A (110)-oriented surface of Al3TiScZr3Se4O10 (P-43m, cubic) was studied in ML-r²SCAN, where its ionization energy equals 5.89 eV.